These calculated values have been blurred a little, so none is exact.

Our approximate HSE estimate of the energy at the Ge site in the second atomic layer of Si0.25Ge0.75 relative to the main interface site for the Ge/Si0.25Ge0.75(001) heterojunction with an interfacial Ge or Si atom replaced by Sb (1.59×10¹⁴ atoms/cm²) (remark: the alloy is an ordered stand-in) is -0.1 eV.
For the Si-on-Si0.75Ge0.25(001) heterojunction with N incorporated on an interfacial Ge or Si lattice site (1.66×10¹⁴ atoms/cm²) (remark: another sort of site lies lower; the alloy is an ordered stand-in; a nearly equal site gives another shift), approximate r²SCAN gives the energy at the Si site in the second atomic layer of Si0.75Ge0.25 relative to the main interface site as 0.06 eV.
Estimated energy at the Ga site in the second atomic layer of In0.25Ga0.75N relative to the main interface site for Sc in place of Ga or In at the interface of In0.25Ga0.75N on GaN(0001) (2.85×10¹⁴ per cm²) (remark: a nearly equal site gives another shift) (approximate r²SCAN): about 0.15 eV.
The approximate HSE value of the E_rel of an interstitial in bulk Ge vs. the main interface site for Br as an interstitial at the interface of GaAs on Ge(110) (1.46×10¹⁴ per cm²) (remark: another sort of site lies lower) is about 0.33 eV.
Approximate r²SCAN predicts the energy for Si-site substitution in the second atomic layer of Si with respect to the main interfacial site for an interfacial N_Ge or N_Si defect in the Si0.75Ge0.25/Si(001) heterostructure (1.69×10¹⁴ atoms/cm²) (remark: another sort of site lies lower; the alloy is an ordered stand-in; a nearly equal site gives another shift) to be about 0.10 eV.
Turning to B substituting for Al, Ga or In at the In0.5Al0.5P/In0.5Ga0.5P(001) interface (1.55×10¹⁴ atoms/cm²), the approximate HSE substitutional impurity energy on the aluminum site in the bulk region of In0.5Al0.5P, referenced to the principal interface site amounts to 0.12 eV.
Entry for Mg in place of Al or Ga at the interface of AlAs on GaAs(001) (1.56×10¹⁴ per cm²): approximate HSE substitutional impurity energy on the gallium site in the bulk region of GaAs, referenced to the principal interface site = about -0.1 eV.
At the approximate HSE level, the substitutional impurity energy on the indium site in the bulk region of InP, referenced to the principal interface site for a substitutional Ge impurity (Ga or In site) at the In0.5Ga0.5As/InP(001) interface (1.43×10¹⁴ atoms/cm²) is about 0.19 eV.
For the energy change on moving from the main interface site to an interstitial site in the interface of an interstitial copper impurity at the film-substrate interface of Si0.5Ge0.5 on Ge(001) (1.55×10¹⁴ atoms/cm²) (remark: another sort of site lies lower; the alloy is an ordered stand-in), approximate HSE yields 0.01 eV.
We report the approximate HSE energy at the Ga site in the second atomic layer of GaSb relative to the main interface site for Al in place of Ga at the interface of InAs on GaSb(001) (1.33×10¹⁴ per cm²) as about 0.06 eV.
The short answer is that the approximate HSE E_rel of an interstitial in bulk Si vs. the main interface site for interstitial Cu at the Ge/Si(111) interface (1.95×10¹⁴ atoms/cm²) (remark: another sort of site lies lower) is 0.0 eV.
